# Surrogate-model predictions for possibly hypothetical materials (not simulated directly)

We ran ML-DFT-r2SCAN on Sr2CuBi5O14 (P63/mcm) and found that its birefringence is 0.510.
We ran ML-DFT-r2SCAN on Sb2Ge2O7 (C2/m, no. 12) and found that its birefringence is 0.140.
We ran ML-DFT-HSE06 on Rb2Al2Sb2O7 (P-3m1, no. 164) and found that its birefringence is 0.094.
When ordered AtI0.5Br0.5 (P2_1/c, no. 14) is calculated with ML-r²SCAN and r²SCAN+rVV10, the birefringence is 1.091.
We ran ML-r²SCAN and r²SCAN+rVV10 on KSn(HPO4)F (Pnma, no. 62) and found that its birefringence is 0.088.
When Y7SiAg7S16 (P1, no. 1) is calculated with ML-DFT-r2SCAN, the birefringence is 0.062.
We ran ML-HSE06, of the electrons alone, at long wavelengths on perovskite lanthanum hafnium oxynitride and found that its birefringence is 0.150.
When RaAl4O7 (C2/c, no. 15) is calculated with ML-r²SCAN, of the electrons alone, at long wavelengths, the birefringence is 0.027.